Estimates, from a fitted model

# ML-estimated low-frequency dielectric constant; ML-estimated volume per atom [Å^3]; ML-estimated thermal conductivity κ [W/mK]
AlSP 15.6 17.0 4.81
KCdBi$_3$O$_6$ 20.6 17.5 1.06
LiMg$_{0.93}$Zn$_{0.07}$PO$_4$ 7.2 10.0 3.08
Fe6Te2O15 18.2 10.7 9.2
CuMnO$_3$ 14.9 9.9 4.83
Sm$_2$MnBeO$_6$ 19.4 10.7 2.63
LiTa0.4P0.6O3 12.4 11.2 2.87
La$_{0.6}$Ce$_{2.4}$WO$_6$Cl$_3$ 17.6 16.2 1.56
SeS$_3$ 6.6 26 2.02
Ba$_5$Nb$_2$Zn$_2$Si$_4$O$_{20}$ 11.7 14.6 1.68
BaDy$_2$S$_4$ 13.7 25 1.54
ZnCoGeO$_4$(OH) 9.0 10.1 2.91
MgZn2As2 24.3 19.5 2.41
AuI0.85Br0.15 8.1 31 0.50
Hf3SnSe8 (Pbcn) 25.0 25 2.01
ErHfNbO$_6$ 22.7 12.1 2.19
Sc$_3$SbO$_7$ 19.5 11.5 3.58
In$_{0.973}$Se$_{0.3}$Te$_{0.7}$ 24.4 29 0.72
La$_{1.09}$Nd$_{0.91}$O$_3$ 28.6 16.1 2.12
ScInSb15I3O24 18.3 18.5 1.30
Y$_{0.01}$Sn$_{0.99}$O$_2$ 12.5 11.9 76
Sr$_2$CuSeO$_6$ (P2$_1$/c) 11.8 12.8 2.29
TeBr$_4$ 8.7 35 0.54
Rb$_3$AsSe$_3$ 7.4 36 0.67